Predictions of a model fitted to DFT for possibly hypothetical materials (not simulated directly)

ML-r2SCAN+rVV10 run on cubic CoSi(110)/tetragonal AgInSe2(110) interface (remark: this method failed a lab check) finished: W_sep = 1.2 J m⁻²
ML-r²SCAN run on AlN(000-1) covered by PtAl2 finished: γ_int = 2.0 J m⁻²
ML-r2SCAN+U run on Na3Mn(PO4)2 [P-1] finished: effective mass of a hole (m*_h) = 9 m0
ML-r²SCAN run on Na2InAlSn4(10-1) surface [P21] finished: surface formation energy = 0.5 J m⁻²
ML-r2SCAN+rVV10 run on AuSn2Se4 [P-1] finished: estimated energy band gap = 0.0 eV
an ML model of a dielectric-dependent hybrid+SOC run on KTaO3/KTaxSb1−xO3 (x = 0.25) heterojunction, coherently strained to (001)-oriented Ba0.5Pb0.5TiO3 (remark: this method failed a lab check) finished: band offset CBM(KTa0.25Sb0.75O3) − CBM(KTaO3) = -0.9 eV
ML-r2SCAN+rVV10 run on amorphous Hf77Ta21Cu2 oxide (remark: a learned potential made the glass) finished: formation energy relative to the pure elements = -3.6 eV atom⁻¹
ML-HSE run on Rb2Sn(MoO4)2 [R-3m] finished: electronic dielectric constant = 3.3
ML-r²SCAN run on Sb in Mo at 900 K finished: free energy of solute segregation to grain boundaries = -1.1 eV
ML-HSE run on CZGeSe [I-42m], aluminum substitutional on germanium (Al_Ge) (remark: further charges may be stable) finished: trap level E_t − E_v (+1/0) = 0.0 eV
ML-HSE run on Cu3Ta7O19 [P63], oxygen vacancy (V_O) (remark: further charges may be stable) finished: trap level E_t − E_v (0/−1) = 2.1 eV
ML-r²SCAN run on LaNiBC [P4/nmm] finished: shear modulus of elasticity = 68 GPa
ML-r2SCAN+rVV10 run on Mo(110)/single-layer WSSe (Se side down) contact finished: unrelaxed W_sep = 1.3 J m⁻²
ML-r²SCAN run on amorphous Si42Y39Zr19 oxide (remark: a learned potential made the glass) finished: low-frequency dielectric constant = 12
ML-r2SCAN+rVV10 run on Sn(100) on AlF3(01−12) (rhombohedral trifluoride structure) (remark: this method failed a lab check) finished: W_sep = 0.3 J m⁻²
ML-HSE06+SOC run on InAs1−xPx (x = 0.25)/In0.6875Al0.0625Ga0.25As0.6875Sb0.3125 heterojunction, coherently strained to (001)-oriented GaSb (remark: this method failed a lab check) finished: band offset CBM(In0.6875Al0.0625Ga0.25As0.6875Sb0.3125) − CBM(InAs0.75P0.25) = 0.1 eV